Values estimated by a neural network:

ML-r2SCAN run on CsLa3S4 in Cmmm finished: localised surface plasmon Q factor (−ε1/ε2) for 633 nm light = 0.04
ML-r2SCAN run on Ni2Cu6Au in R-3m finished: localised surface plasmon Q factor (−ε1/ε2) for 633 nm light = 0.59